Machine-learning estimates, not calculations

Compound & System & Method & Remark & Result \\
\hline
monoclinic HfO2 & Ni interstitial beside Ba on the Hf site & ML-HSE06 & shallow levels aren't counted & thermodynamic charge transition level (-1/-2) from the valence band 3.72 eV \\
3C-SiC & nitrogen atom occupying a silicon site next to substitutional zinc on the carbon sublattice & ML-predicted HSE06 & - & pair binding energy (N_Si(+1) + Zn_C(-2) → N_Si–Zn_C(-1)) 3.09 eV \\